Task: estimate the ML-r²SCAN+rVV10 with HSE06 band edges result for ZrSiTe/ML GaSe (remark: this method failed a lab check).
Answer: electron barrier 1.6 eV

Q: What does ML-r²SCAN+rVV10 with HSE06 band edges give for BaB2Se6(001)/HgCdTe2(112) [zincblende (110)]?
A: The valence offset (film less substrate) is -0.8 eV.

Task: estimate the ML-r²SCAN+rVV10 result for Cs2KIrCl6 (P-3m1).
Answer: hole mass 7 m_e

Task: estimate the ML-r²SCAN+rVV10 result for amorphous Mo67B17Al16 oxynitride with 52% N (remark: a learned potential made the glass).
Answer: density 5.1 g/cm³

Task: estimate the ML-r2SCAN result for Ta2Ti15SiC8 (No. 12).
Answer: shear modulus 91 GPa

Task: estimate the ML model of a learned potential result for S-Ge-As-Si glass (22 at.% Ge, 20 at.% As and 7 at.% Si, balance S).
Answer: density 3.0 g/cm³

Task: estimate the ML-r²SCAN+rVV10 result for Fm-3m ZrN(100) on I41/a CaMoO4(001) (remark: this method failed a lab check).
Answer: work of separation 1.5 J/m²

Task: estimate the ML-r2SCAN result for the (001) facet of potassium copper molybdenum sulfide KCuMoS4 (No. 82).
Answer: surface energy 0.1 J/m²

Task: estimate the ML-r²SCAN+rVV10 result for Mg2BeZn4CdTe8 (I-42m).
Answer: mean lattice thermal conductivity with one isotope of each element at 300 K by the Boltzmann equation in r2SCAN 7 W/(m K)

Q: What does ML-r²SCAN+rVV10 give for AlAs(100) covered by TiSi2(010) [Cmcm], lattice match 2 (remark: this method failed a lab check)?
A: The work of separation is 2.1 J/m².

Q: What does ML-r²SCAN with HSE06's shift give for amorphous Ge20Se61S19 (remark: a learned potential made the glass; this method failed a lab check)?
A: The estimated Tauc gap is 1.9 eV.

Q: What does ML-r2SCAN give for amorphous SiO2/HfO2 with an oxide layer of 75% Nb and 25% B (remark: a learned potential made the glass; this method failed a lab check; the HfO2 is largely crystalline)?
A: The threshold shift is -0.22 V.

Task: estimate the ML-r²SCAN+rVV10 result for K3VS4 (potassium tetrathiovanadate(V)) (No. 62) (temperature: 300).
Answer: mean lattice thermal conductivity with one isotope of each element at 300 K by the Boltzmann equation in r2SCAN 0.4 W/(m K)

Task: estimate the ML-r2SCAN result for LaAuIn5 intermetallic (No. 123).
Answer: resistivity at 300 K 22 μΩ cm

Q: What does ML-r2SCAN give for SiO2/HfO2 (amorphous, oxide dipole layer with Sc/Ca = 50/50) (remark: a learned potential made the glass; this method failed a lab check; the HfO2 is largely crystalline)?
A: The threshold shift is -0.52 V.

Task: estimate the ML-r²SCAN+rVV10 on a learned potential's paths result for Mg diffusing interstitially in Ca2MgS2O (No. 186) (ion charge: 2, path: the easiest).
Answer: migration barrier 0.7 eV

Q: What does ML-r2SCAN give for Y2Ti6Al3Rh3 (P4/mmm)?
A: The formation energy is -0.6 eV per atom.

Task: estimate the ML-r²SCAN with HSE06 band edges result for Au3Cu on GaAs(110) (remark: this method failed a lab check).
Answer: electron barrier 0.8 eV

Task: estimate the ML-DD-RSH-CAM result for the point defect Ca_i in strontium calcium oxide Sr5CaO6 (No. 12) (remark: further charges may be stable).
Answer: transition level above valence band (+1/0) 6.1 eV

Task: estimate the ML-r2SCAN result for La2Rh2Au (P4/mbm).
Answer: plasma frequency 3.3 eV

Q: What does ML-r2SCAN give for Ba3Ca8Ag (R3m)?
A: The estimated band gap is 0.0 eV.

Q: What does ML-r²SCAN+rVV10 give for the (Mg_Li + Li_Mg) defect complex in lithium magnesium aluminum phosphide LiMgAlP2 (No. 216) (charge: 0)?
A: The energy to exchange two nearby atoms is 0.4 eV.

Task: estimate the ML-r2SCAN result for Rh2P on a Ga2AsP(110) substrate.
Answer: interface energy 0.9 J/m²

Task: estimate the ML model of the study of a defect (r²SCAN, against HSE06's band edges) result for interstitial Pd in Rb2As5 (P1) (remark: further charges may be stable).
Answer: defect's formation energy in mid-gap, under the growth that favours it 1.1 eV

Q: What does ML-r2SCAN give for the (116) surface of Ta2Fe (I4/mmm)?
A: The work function is 3.9 eV.

Task: estimate the ML-r2SCAN result for the calcium rhodium niobium oxide Ca2RhNbO6 (No. 194).
Answer: hole mass 2.9 m_e

Q: What does ML-HSE06 give for the point defect Sb_Se in yttrium scandium selenide YScSe3 (No. 12) (remark: further charges may be stable)?
A: The transition level above valence band (+1/0) is 0.5 eV.

Task: estimate the ML-r2SCAN result for the (100) surface of Zr4Pt2C (Fd-3m).
Answer: surface energy 2.1 J/m²

Task: estimate the ML-r2SCAN result for the lithium europium lutetium sulfide LiEuLuS3 (No. 7).
Answer: formation energy -2.2 eV per atom

Q: What does ML-r²SCAN with HSE06 band edges give for Tm on Al's site in Al2O3 (C2/m) (in the growth that favours it most) (remark: further charges may be stable)?
A: The formation energy with Fermi level in mid gap is 1.8 eV.

Task: estimate the ML-r²SCAN with HSE06's shift result for Ge-In-Te glass (22 at.% In and 21 at.% Te, balance Ge) (remark: a learned potential made the glass; this method failed a lab check).
Answer: estimated Tauc gap 0.3 eV

Q: What does ML-r²SCAN+rVV10 with HSE06 band edges give for Cu(111) on a BiOCl(001) substrate?
A: The electron barrier is 0.0 eV.